Surrogate-model predictions

[estimated HSE06] InGaZnO4 (P2/m), Hf on Zn's site next to a vacancy of In, an ordered alloy: binding energy at E_F = mid-gap = 2.07 eV
[surrogate HSE06] alpha-quartz SiO2 (P3221), P replacing a Si atom beside I in place of one O atom: binding energy (Fermi level at the valence band's top) = -1.29 eV
[estimated HSE06] quartz-type GeO2, 1NN complex of Al occupying one Ge site with one Ti atom in place of a host Ge atom: binding energy of the pair in charge state 0 = 0.21 eV
[estimated HSE06] HfZrO4 (Pc), Ti occupying one Hf site directly beside the Se-on-O substitution, an ordered alloy: E_B (neutral) = 0.74 eV
[ML-HSE06] α-Al2O3, complex of a Fe_Al substitution and substitutional lithium on the aluminum sublattice: binding energy associated with Fe_Al(+1) + Li_Al(+1) → Fe_Al–Li_Al(+2) = 0.37 eV
[estimated HSE06] zinc-blende GaSb (F-43m), Cl_Sb-O_Sb pair: fixed-charge binding energy (q = 0) = 0.87 eV
[estimated HSE06] bixbyite In2O3 (Ia-3), Si on In's site next to interstitial vanadium (V, which isn't a vacancy): pairing energy for neutral pair from neutral constituents (positive means attraction) = 0.58 eV
[ML-HSE06] wurtzite AlN (P63mc), nitrogen vacancy next to interstitial beryllium: reaction energy gain for v_N(0) + Be_i(0) → v_N–Be_i(0) = 2.3 eV
[ML-HSE06] rutile (TiO2), interstitial Li and La on the Ti sublattice side by side: energy lowering upon pairing, La_Ti(-1) + Li_i(+1) → La_Ti–Li_i(0) = 0.02 eV
[ML-predicted HSE06] HfO2 (Pca21), W on Hf's site next to interstitial Hf: binding energy (positive if they attract) (between neutral defects) = 2.13 eV
[estimated HSE06] diamond, F substituting for C in the first coordination shell of substitutional Cu on the C site: neutral complex dissociation energy = 6.37 eV
[estimated HSE06] zinc-blende GaAs, complex of Li on the Ga sublattice and one Ga atom in an interstitial position at nearest-neighbour separation: binding energy with the Fermi level at the conduction band's bottom = 1.24 eV
[surrogate HSE06] rock-salt MgO, single N atom replacing O immediately neighbouring the P_O substitutional defect: binding energy for all-neutral constituents = 1.45 eV
[estimated HSE06] germanium, tin replacing a germanium atom paired with interstitial manganese: binding energy (positive if they attract) (Fermi level at the valence band's top) = 0.07 eV
[ML-predicted HSE06] β-Si3N4, Ti on Si's site next to Ti on Si's site: binding energy (positive if they attract) (between neutral defects) = 0.09 eV
[ML-predicted HSE06] rutile SnO2, extra Ni atom between lattice sites and Sc occupying one Sn site side by side: binding energy with the Fermi level at the valence band's top = 0.8 eV